# Surrogate-model predictions for known or invented materials (not simulated directly)

When a-S-Ga-Se-Sb (14 at.% Ga, 14 at.% Se and 4 at.% Sb, balance S) is calculated with ML-r²SCAN with HSE06's shift (remark: a learned potential made the glass; this method failed a lab check), the estimated optical band gap E_g from the Tauc plot is 1.70 eV. We ran ML-r²SCAN with HSE06's shift on amorphous boron sodium yttrium oxide (Na/(B+Na+Y) = 0.23, Y/(B+Na+Y) = 0.14) (remark: a learned potential made the glass; this method failed a lab check) and found that its estimated optical band gap E_g from the Tauc plot is 6.68 eV. When a-Te-B-Ge (21 at.% B and 7 at.% Ge, balance Te) is calculated with ML-r²SCAN with HSE06's shift (remark: a learned potential made the glass; this method failed a lab check), the estimated optical band gap E_g from the Tauc plot is 0.84 eV. We ran ML-r²SCAN with HSE06's shift on amorphous yttrium silicon oxide (Y0.78Si0.22O1.61) (remark: a learned potential made the glass; this method failed a lab check) and found that its estimated optical band gap E_g from the Tauc plot is 5.64 eV. When amorphous gallium silicon oxide (Ga0.93Si0.07O1.535) is calculated with ML-r²SCAN with HSE06's shift (remark: a learned potential made the glass; this method failed a lab check), the estimated optical band gap E_g from the Tauc plot is 3.47 eV. We ran ML-r²SCAN with HSE06's shift on amorphous Si78Ba13La9 oxynitride with 60% N (remark: a learned potential made the glass; this method failed a lab check) and found that its estimated optical band gap E_g from the Tauc plot is 4.49 eV. When amorphous Hf74Al22Nb4 oxide is calculated with ML-r²SCAN with HSE06's shift (remark: a learned potential made the glass; this method failed a lab check), the estimated optical band gap E_g from the Tauc plot is 4.75 eV. When amorphous Si46Ca25B16Al13 oxynitride with 47% N is calculated with ML-r²SCAN with HSE06's shift (remark: a learned potential made the glass; this method failed a lab check), the estimated optical band gap E_g from the Tauc plot is 5.02 eV. When a-Te-Si-As (36 at.% Si and 21 at.% As, balance Te) is calculated with ML-r²SCAN with HSE06's shift (remark: a learned potential made the glass; this method failed a lab check), the estimated optical band gap E_g from the Tauc plot is 1.08 eV. When amorphous silicon aluminum magnesium titanium oxide (Al/(Si+Al+Mg+Ti) = 0.34, Mg/(Si+Al+Mg+Ti) = 0.15, Ti/(Si+Al+Mg+Ti) = 0.14) is calculated with ML-r²SCAN with HSE06's shift (remark: a learned potential made the glass; this method failed a lab check), the estimated optical band gap E_g from the Tauc plot is 4.53 eV. We ran ML-r²SCAN with HSE06's shift on amorphous titanium gallium oxide (Ga/(Ti+Ga) = 0.32) (remark: a learned potential made the glass; this method failed a lab check) and found that its estimated optical band gap E_g from the Tauc plot is 4.13 eV. We ran ML-r²SCAN with HSE06's shift on amorphous Cu80Hf20 oxide (remark: a learned potential made the glass; this method failed a lab check) and found that its estimated optical band gap E_g from the Tauc plot is 3.51 eV. We ran ML-r²SCAN with HSE06's shift on amorphous Si73B17Ir10 oxide (remark: a learned potential made the glass; this method failed a lab check) and found that its estimated optical band gap E_g from the Tauc plot is 5.68 eV. We ran ML-r²SCAN with HSE06's shift on amorphous zirconium tantalum oxide (Ta/(Zr+Ta) = 0.48) (remark: a learned potential made the glass; this method failed a lab check) and found that its estimated optical band gap E_g from the Tauc plot is 4.79 eV. When amorphous Ti36Nb30Ba24Zr10 oxide is calculated with ML-r²SCAN with HSE06's shift (remark: a learned potential made the glass; this method failed a lab check), the estimated optical band gap E_g from the Tauc plot is 4.38 eV. We ran ML-r²SCAN with HSE06's shift on a-Se-Te-Ge-C (23 at.% Te, 21 at.% Ge and 10 at.% C, balance Se) (remark: a learned potential made the glass; this method failed a lab check) and found that its estimated optical band gap E_g from the Tauc plot is 1.23 eV. When amorphous Sn59Sr23Nb18 oxide is calculated with ML-r²SCAN with HSE06's shift (remark: a learned potential made the glass; this method failed a lab check), the estimated optical band gap E_g from the Tauc plot is 3.57 eV. When a-SiTiON (31.6 at.% Si, 6.9 at.% Ti, 30.1 at.% O and 31.3 at.% N) is calculated with ML-r²SCAN with HSE06's shift (remark: a learned potential made the glass; this method failed a lab check), the estimated optical band gap E_g from the Tauc plot is 3.48 eV. We ran ML-r²SCAN with HSE06's shift on amorphous hafnium silicon aluminum oxide (Si/(Hf+Si+Al) = 0.39, Al/(Hf+Si+Al) = 0.16) (remark: a learned potential made the glass; this method failed a lab check) and found that its estimated optical band gap E_g from the Tauc plot is 5.94 eV. We ran ML-r²SCAN with HSE06's shift on amorphous tantalum yttrium titanium silicon oxide (Y/(Ta+Y+Ti+Si) = 0.19, Ti/(Ta+Y+Ti+Si) = 0.16, Si/(Ta+Y+Ti+Si) = 0.05) (remark: a learned potential made the glass; this method failed a lab check) and found that its estimated optical band gap E_g from the Tauc plot is 4.50 eV. When amorphous W37Nb33La25Mo5 oxide is calculated with ML-r²SCAN with HSE06's shift (remark: a learned potential made the glass; this method failed a lab check), the estimated optical band gap E_g from the Tauc plot is 4.26 eV. When amorphous boron calcium oxide (Ca/(B+Ca) = 0.29) is calculated with ML-r²SCAN with HSE06's shift (remark: a learned potential made the glass; this method failed a lab check), the estimated optical band gap E_g from the Tauc plot is 6.92 eV. We ran ML-r²SCAN with HSE06's shift on a-SiMgON (24.9 at.% Si, 15.2 at.% Mg, 49.7 at.% O and 10.2 at.% N) (remark: a learned potential made the glass; this method failed a lab check) and found that its estimated optical band gap E_g from the Tauc plot is 5.57 eV. When amorphous Ta87Fe9Nb4 oxide is calculated with ML-r²SCAN with HSE06's shift (remark: a learned potential made the glass; this method failed a lab check), the estimated optical band gap E_g from the Tauc plot is 4.50 eV. We ran ML-r²SCAN with HSE06's shift on a-S-As-Te (26 at.% As and 19 at.% Te, balance S) (remark: a learned potential made the glass; this method failed a lab check) and found that its estimated optical band gap E_g from the Tauc plot is 1.30 eV. When amorphous silicon titanium aluminum calcium oxide (Ti/(Si+Ti+Al+Ca) = 0.18, Al/(Si+Ti+Al+Ca) = 0.12, Ca/(Si+Ti+Al+Ca) = 0.09) is calculated with ML-r²SCAN with HSE06's shift (remark: a learned potential made the glass; this method failed a lab check), the estimated optical band gap E_g from the Tauc plot is 4.71 eV. When a-S-Ge-Sb (32 at.% Ge and 21 at.% Sb, balance S) is calculated with ML-r²SCAN with HSE06's shift (remark: a learned potential made the glass; this method failed a lab check), the estimated optical band gap E_g from the Tauc plot is 0.85 eV. We ran ML-r²SCAN with HSE06's shift on amorphous Bi78Mo14Zr8 oxide (remark: a learned potential made the glass; this method failed a lab check) and found that its estimated optical band gap E_g from the Tauc plot is 3.26 eV. We ran ML-r²SCAN with HSE06's shift on a-Zr-Ti-O (cation ratio Zr:Ti = 94:6) (remark: a learned potential made the glass; this method failed a lab check) and found that its estimated optical band gap E_g from the Tauc plot is 4.70 eV. We ran ML-r²SCAN with HSE06's shift on a-SiAlHfON (31.3 at.% Si, 5.3 at.% Al, 4.1 at.% Hf, 20.8 at.% O and 38.6 at.% N) (remark: a learned potential made the glass; this method failed a lab check) and found that its estimated optical band gap E_g from the Tauc plot is 4.11 eV. When amorphous Zr67Y21Hf12 oxynitride with 11% N is calculated with ML-r²SCAN with HSE06's shift (remark: a learned potential made the glass; this method failed a lab check), the estimated optical band gap E_g from the Tauc plot is 3.99 eV. When amorphous silicon aluminum tungsten zirconium oxide (Al/(Si+Al+W+Zr) = 0.26, W/(Si+Al+W+Zr) = 0.13, Zr/(Si+Al+W+Zr) = 0.06) is calculated with ML-r²SCAN with HSE06's shift (remark: a learned potential made the glass; this method failed a lab check), the estimated optical band gap E_g from the Tauc plot is 4.72 eV.